{"compound": "Ti2CoCu", "space_group": "P4/mmm", "method": "ML-r2SCAN", "interband ε2 at 3 eV": 17.4}
{"compound": "Co₃La₂CaSr₁₈O₂₆", "space_group": "P1̄", "method": "ML-r²SCAN+U shifted to the HSE06 gap", "zero-frequency electronic birefringence Δn(0)": 0.038}